Estimates, from a fitted model

Specification: ML-estimated formation enthalpy per atom of Sc2O2C2 (space group C2/m), -2.11 eV/atom